Values estimated by a neural network for real and hypothetical materials

With ML-HSE06, we obtain for Ag2UBr2Pd4 [P-4] a predicted band gap of 0.0 eV.
Calculations on La$_3$(PSi$_4$)$_2$·8H$_2$O [C2/m] with ML-HSE06 yield a predicted band gap of 2.7 eV.
Calculations on bismuth magnesium titanate (Bi$_2$MgTiO$_6$) [P2$_1$/c] with ML-HSE06 yield a predicted band gap of 3.4 eV.
Calculations on Ti$_3$B$_7$O$_{13}$Br [F$\bar{4}$3c] with ML-HSE06 yield a predicted band gap of 2.5 eV.
With ML-HSE06, we obtain for BeLa$_2$O$_4$ [C2/m] a predicted band gap of 5.0 eV.
With ML-HSE06, we obtain for PdCaBa$_3$O$_6$ [R$\bar{3}$c] a predicted band gap of 3.6 eV.
Calculations on PaNpS$_3$O$_3$ [Imm2] with ML-PBE0 yield a predicted band gap of 2.2 eV.
With ML-G0W0 with spin-orbit coupling, we obtain for BiY$_3$O$_6$ [Cmc2$_1$] a predicted band gap of 3.3 eV.
Calculations on Hf2Ge2H [Amm2] with ML-HSE06 yield a predicted band gap of 0.0 eV.
With ML-HSE06, we obtain for MoAgKF$_6$ [P6$_3$cm] a predicted band gap of 2.7 eV.
With ML-GW (G0W0 from HSE06), we obtain for TlInTeS [I212121] a predicted band gap of 2.0 eV.
Calculations on AlBe$_5$HgCuTe$_8$ [P$\bar{4}$2m] with ML-HSE06 with spin-orbit coupling yield a predicted band gap of 1.6 eV.
Calculations on CdH$_{22}$C$_{13}$N$_{12}$ [P2$_1$] with ML-HSE06 yield a predicted band gap of 5.4 eV.
Calculations on Ag4MnTe4 [I-42m] with ML-HSE06 yield a predicted band gap of 0.0 eV.
Calculations on InBiSb$_{14}$Te$_{24}$ [Cm] with ML-HSE06 yield a predicted band gap of 0.4 eV.
With ML-HSE06, we obtain for rubidium dichromate (Rb$_2$Cr$_2$O$_7$) [P$\bar{3}$] a predicted band gap of 4.2 eV.
With ML-HSE06, we obtain for YSbGeO5 [Pbca] a predicted band gap of 4.4 eV.
Calculations on MoB$_2$Se$_4$ [P$\bar{6}$m2] with ML-HSE06 yield a predicted band gap of 1.8 eV.
With ML-GW (G0W0 from HSE06), we obtain for Zn$_3$As$_2$Sb$_6$ [R$\bar{3}$m] a predicted band gap of 0.2 eV.
Calculations on Sc3Gd5O12 [Ia-3d] with ML-HSE06 yield a predicted band gap of 4.8 eV.
With ML-HSE06+D3, we obtain for (C2N2)(I2) [R-3m] a predicted band gap of 4.0 eV.
With an ML model of an optimally tuned hybrid, we obtain for beryllium titanate (BeTiO$_3$) [R$\bar{3}$] a predicted band gap of 5.4 eV.
Calculations on InCu$_2$S$_3$ [Cc] with ML-HSE06 yield a predicted band gap of 0.0 eV.
Calculations on CuIn$_2$MnTeSe$_3$ [P$\bar{1}$] with ML-HSE06 yield a predicted band gap of 0.5 eV.